{"compound": "barium tritelluride (BaTe3)", "space_group": "P-421m", "system": "F dopant on a Te site (F_Te), Δμ at the growth limit of lowest defect ΔH_f", "method": "ML-r2SCAN+rVV10 with HSE06 band edges", "remark": "further charges may be stable", "formation energy with Fermi level in mid gap [eV]": 1.5}
{"compound": "B4Sn3O12", "space_group": "P-1", "system": "interstitial H", "method": "an ML model of the study of a defect (r2SCAN, against HSE06's band edges)", "remark": "further charges may be stable", "defect's formation energy in mid-gap, under the growth that favours it [eV]": 0.0}